Predictions of a model fitted to DFT for known or invented materials

[ML-r²SCAN+rVV10 with HSE06 band edges] I4/mmm Sr2TiO4(001) on Fm-3m CsF(110): valence band step from the substrate to the film = 2.9 eV
[ML-r²SCAN+rVV10 with HSE06 band edges] radium fluoride (110)/AlInP2(112) [zincblende (110)] heterojunction: valence band step from the substrate to the film = -4.7 eV
[ML-r²SCAN+rVV10 with HSE06 band edges] Fm-3m SrO(100) on I4/mmm Ca4Bi2O(001): valence band step from the substrate to the film = -3.5 eV
[ML-r²SCAN+rVV10 with HSE06 band edges] SrMg2As2(0001)/tetragonal barium titanate (210) heterojunction: valence band step from the substrate to the film = 2.7 eV
[ML-r²SCAN+rVV10 with HSE06 band edges] strontium telluride (100)/zinc thioaluminate (110) heterojunction: valence band step from the substrate to the film = 2.0 eV
[ML-r²SCAN+rVV10 with HSE06 band edges] MgAl2C2(10-11)/rhombohedral gallium oxide (01-12) heterojunction, coincidence cell 2: valence band step from the substrate to the film = 3.4 eV
[ML-r²SCAN+rVV10 with HSE06 band edges] CaSnF6(01-12)/Cu3VS4(110) heterojunction: valence band step from the substrate to the film = -5.9 eV
[ML-r²SCAN+rVV10 with HSE06 band edges] barium stannate (100)/magnesium silicide (110) heterojunction: valence band step from the substrate to the film = -3.1 eV